Surrogate-model predictions

| crystal | symmetry | system | theory | result |
|---|---|---|---|---|
| 4H-silicon carbide | - | carbon-vacancy-assisted migration of carbon-site indium, 1+ charge state | estimated DFT-HSE06 | migration barrier 5.21 eV |
| monoclinic HfO2 | P21/c | vacancy of O next to interstitial Li | ML-estimated DFT-HSE06 | binding energy for Fermi level at the host's own trapped hole's level (energy released on pairing) -0.17 eV |
| corundum (alumina) | - | Sn_Al–Mg_Al complex | ML-DFT-HSE06 | binding energy for neutral pair from neutral constituents (energy released on pairing) 5.82 eV |